Estimates, from a fitted model

For each compound: ML-estimated volume per atom [Å³]; ML-estimated formation enthalpy [eV per atom]; ML-estimated polycrystalline bulk modulus [gigapascals]; ML-estimated thermal conductivity [W/(m K)]
Fe2TbBaO5, 13.02 -2.60 130 3.15
Sr2KB4ScO10, 12.51 -3.06 66 1.86
NbNaCs2S4, 32.6 -1.40 17.5 0.75
EuRbSiO4, 15.02 -3.12 78 3.52
Rh5Ce2B4, 13.44 -0.74 198 12.4
Mn3Tm4Sb6I6O15, 20.4 -2.02 42.5 1.15
Mn2NF [Pna2_1, orthorhombic], 12.12 -1.36 109 5.4
P2S5, 25.2 -0.24 10.4 3.58